Calculated results with some random noise added

Within approximate HSE06, Al replacing Ti paired with Y replacing Ti (Al_Ti–Y_Ti) in anatase (TiO2) is found to have a binding energy (positive if they attract) (Al_Ti(-1) + Y_Ti(-1) → Al_Ti–Y_Ti(-2)) of -0.24 eV.
Within approximate HSE06, Mg replacing Zn paired with interstitial O (Mg_Zn–O_i) in monoclinic InGaZnO4 in P2/m, No. 10 (an ordered alloy) is found to have a binding energy (positive if they attract) (Mg_Zn(0) + O_i(+1) + h⁺ → Mg_Zn–O_i(+2)) of 0.61 eV.
Within approximate HSE06, Si on B's site next to a vacancy of B in h-BN in P63/mmc (remark: Si_B–v_B(+1) has rearranged away from the named sites; v_B can rearrange into a lower defect) is found to have a binding energy (positive if they attract) (Fermi level at the valence band's top) of 2.39 eV.
Within approximate HSE06, Ga replacing Cd paired with an interstitial H atom (Ga_Cd–H_i) in zinc-blende CdTe in F-43m, No. 216 is found to have a binding energy (positive if they attract) (between neutral defects) of 1.54 eV.
N replacing S paired with Nb replacing W (N_S–Nb_W) in 2H-WS2 in P6_3/mmc, No. 194 was studied in approximate HSE06, where its binding energy (positive if they attract) (N_S(-1) + Nb_W(-1) → N_S–Nb_W(-2)) equals -0.75 eV.
F replacing O paired with a Hf monovacancy (F_O–V_Hf) in hafnon (HfSiO4) was studied in approximate HSE06 (remark: the host may rearrange around F_O–v_Hf(+1)), where its binding energy (positive if they attract) (F_O(+1) + v_Hf(0) → F_O–v_Hf(+1)) equals 1.06 eV.
Within approximate HSE06, C replacing Si paired with Sn replacing Ge (C_Si–Sn_Ge) in zinc-blende SiGe (an ordered alloy) (remark: C_Si–Sn_Ge(0) can rearrange into a lower defect; C_Si(0) can rearrange into a lower defect; Sn_Ge(0) can rearrange into a lower defect) is found to have a binding energy (positive if they attract) (between neutral defects) of 0.72 eV.
Mn replacing Ga paired with interstitial Ga (Mn_Ga–Ga_i) in alpha-GaN was studied in approximate HSE06 (remark: Mn_Ga–Ga_i(+1) has rearranged away from the named sites), where its binding energy (positive if they attract) (Mn_Ga(-1) + Ga_i(+2) → Mn_Ga–Ga_i(+1)) equals 2.74 eV.
Within approximate HSE06, C replacing N paired with an Al monovacancy (C_N–V_Al) in wurtzite AlN in P6_3mc, No. 186 (remark: C_N–v_Al can rearrange into a lower defect; v_Al can rearrange into a lower defect) is found to have a binding energy (positive if they attract) (C_N(-1) + v_Al(-1) → C_N–v_Al(-2)) of 0.9 eV.
Be replacing Ga paired with an interstitial H atom (Be_Ga–H_i) in CuAu-I ordered InGaAs2 (an ordered alloy) was studied in approximate HSE06, where its binding energy (positive if they attract) (between neutral defects) equals 1.72 eV.
A substitutional Ge dopant paired with an interstitial H atom (Ge_C–H_i) in diamond (C) was studied in approximate HSE06 (remark: Ge_C–H_i(0) is lower with its parts further apart), where its binding energy (positive if they attract) (between neutral defects) equals -0.45 eV.
Within approximate HSE06, In replacing Hf paired with an interstitial H atom (In_Hf–H_i) in monoclinic HfO2 in P2_1/c, No. 14 is found to have a binding energy (positive if they attract) (between neutral defects) of 5.4 eV.
Be on B's site next to Be on B's site in cubic BAs in F-43m was studied in approximate HSE06, where its binding energy (positive if they attract) (Be_B(-1) + Be_B(-1) + 2 h⁺ → Be_B–Be_B(0)) equals -0.05 eV.
Within approximate HSE06, F replacing O paired with an interstitial H atom (F_O–H_i) in tetragonal ZrSiO4 in I4_1/amd, No. 141 is found to have a binding energy (positive if they attract) (F_O(0) + H_i(-1) → F_O–H_i(-1)) of 1.15 eV.
Within approximate HSE06, O on C's site next to interstitial H in 4H-SiC in P63mc is found to have a binding energy (positive if they attract) (O_C(+2) + H_i(+1) → O_C–H_i(+3)) of -0.74 eV.
Within approximate HSE06, Al on Zr's site next to Ta on Hf's site in HfZrO4 in Pc (an ordered alloy) is found to have a binding energy (positive if they attract) (between neutral defects) of 3.8 eV.